Q: What does ML-r2SCAN meta-GGA give for amorphous HfO2 covered by NbMo (remark: a learned potential made the glass; this method failed a lab check)?
A: The EWF is 3.78 eV.

Q: What does ML-r2SCAN meta-GGA give for amorphous HfO2 covered by FeV (remark: a learned potential made the glass)?
A: The unrelaxed Wad is 3.10 J m-2.

Task: estimate the ML-r2SCAN meta-GGA result for ordered ScMg4.5Zn0.5 (P4/mmm).
Answer: free-carrier plasma frequency 4.29 eV

Q: What does ML-r2SCAN meta-GGA give for O5PuSb (C2/c)?
A: The direction-averaged coefficient of linear thermal expansion (CLTE) at 300 K is 3.8 ppm/°C.